ML estimates for real and hypothetical materials (not first-principles results)

Task: estimate the ML-r²SCAN+rVV10 shifted to the HSE06 gap result for Ra4SnSiS8 (#26).
Answer: birefringence at a wavelength of 589 nm 0.048

Q: What does ML-r²SCAN+U shifted to the HSE06 gap give for NaMn3CrAgF11 (R-3m)?
A: The birefringence at a wavelength of 589 nm is 0.0093.

Q: What does ML-r²SCAN+rVV10 shifted to the HSE06 gap give for B16H12N2O2 (#11)?
A: The birefringence at a wavelength of 589 nm is 0.151.

Task: estimate the ML-r²SCAN+rVV10 shifted to the HSE06 gap result for lanthanum(III) telluride (#70).
Answer: birefringence at a wavelength of 589 nm 0.060

Task: estimate the ML-r²SCAN+rVV10 shifted to the HSE06 gap result for Ba(NH3)2O2 (P-1).
Answer: birefringence at a wavelength of 589 nm 0.076

Task: estimate the ML-r²SCAN shifted to the HSE06 gap result for copper manganese tin sulfide (#31).
Answer: birefringence at a wavelength of 589 nm 0.28

Task: estimate the ML-r²SCAN+rVV10 shifted to the HSE06 gap result for CaLiBiSe3 (#11).
Answer: birefringence at a wavelength of 589 nm 0.28

Task: estimate the ML-r²SCAN shifted to the HSE06 gap result for TlCd4Sb3O12 (#146).
Answer: birefringence at a wavelength of 589 nm 0.0197

Task: estimate the ML-r²SCAN+rVV10 shifted to the HSE06 gap result for Hg2Cd3SeS4 (#119).
Answer: birefringence at a wavelength of 589 nm 0.072

Task: estimate the ML-r²SCAN+U shifted to the HSE06 gap result for CsMnCrF6 (P-31c).
Answer: birefringence at a wavelength of 589 nm 0.0114

Q: What does ML-r²SCAN+rVV10 shifted to the HSE06 gap give for BaCaCdTe3 (#63)?
A: The birefringence at a wavelength of 589 nm is 0.056.

Q: What does ML-r²SCAN+rVV10 shifted to the HSE06 gap give for C22H24Mg2N10O12S2 (#2)?
A: The birefringence at a wavelength of 589 nm is 0.42.

Q: What does ML-r²SCAN+U shifted to the HSE06 gap give for Ga4BiF10 (#115)?
A: The birefringence at a wavelength of 589 nm is 0.034.

Task: estimate the ML-r²SCAN+rVV10 shifted to the HSE06 gap result for magnesium tungstate (#15).
Answer: birefringence at a wavelength of 589 nm 0.169

Task: estimate the ML-r²SCAN+rVV10 shifted to the HSE06 gap result for Be3Sn3Te4Se2 (#1).
Answer: birefringence at a wavelength of 589 nm 0.82

Q: What does ML-r²SCAN shifted to the HSE06 gap give for CaGaAl3ON4 (#160)?
A: The birefringence at a wavelength of 589 nm is 0.043.

Q: What does ML-r²SCAN+rVV10 shifted to the HSE06 gap give for P8H12Br4 (P21/c)?
A: The birefringence at a wavelength of 589 nm is 0.225.

Q: What does ML-r²SCAN shifted to the HSE06 gap with spin–orbit coupling give for Rb6U2W4O21 (#2)?
A: The birefringence at a wavelength of 589 nm is 0.060.

Task: estimate the ML-r²SCAN+U shifted to the HSE06 gap result for NaAg2CeBr6 (R3).
Answer: birefringence at a wavelength of 589 nm 0.0081

Q: What does ML-r²SCAN shifted to the HSE06 gap give for BaLaAgS3 (Pnma)?
A: The birefringence at a wavelength of 589 nm is 0.047.

Q: What does ML-r²SCAN shifted to the HSE06 gap give for Cd2PdAtO6 (#146)?
A: The birefringence at a wavelength of 589 nm is 0.58.

Task: estimate the ML-r²SCAN shifted to the HSE06 gap result for Sr3Ag4TeP2N2O10 (Pmna).
Answer: birefringence at a wavelength of 589 nm 0.065

Q: What does ML-r²SCAN+rVV10 shifted to the HSE06 gap give for BAsSe4 (#112)?
A: The birefringence at a wavelength of 589 nm is 0.28.

Task: estimate the ML-r²SCAN shifted to the HSE06 gap result for CaMgHfO4 (#74).
Answer: birefringence at a wavelength of 589 nm 0.055

Q: What does ML-r²SCAN shifted to the HSE06 gap give for NdYMg2Rh2Se8 (#15)?
A: The birefringence at a wavelength of 589 nm is 0.41.

Q: What does ML-r²SCAN+rVV10 shifted to the HSE06 gap give for Cs2HfS3 (#63)?
A: The birefringence at a wavelength of 589 nm is 0.175.

Q: What does ML-r²SCAN+U shifted to the HSE06 gap give for TlAs(SeO4)2 (R-3)?
A: The birefringence at a wavelength of 589 nm is 0.0194.

Task: estimate the ML-r²SCAN shifted to the HSE06 gap result for Cs5In3F14 (#128).
Answer: birefringence at a wavelength of 589 nm 0.0042

Q: What does ML-r²SCAN+rVV10 shifted to the HSE06 gap give for CsAl3S5 (#14)?
A: The birefringence at a wavelength of 589 nm is 0.033.

Task: estimate the ML-r²SCAN shifted to the HSE06 gap result for CaBe2Cu4Si2Bi4Te15 (#121).
Answer: birefringence at a wavelength of 589 nm 0.45

Q: What does ML-r²SCAN+U shifted to the HSE06 gap give for CrHfIrO6 (#102)?
A: The birefringence at a wavelength of 589 nm is 0.49.

Task: estimate the ML-r²SCAN+U shifted to the HSE06 gap result for WO(PO4) (#9).
Answer: birefringence at a wavelength of 589 nm 0.35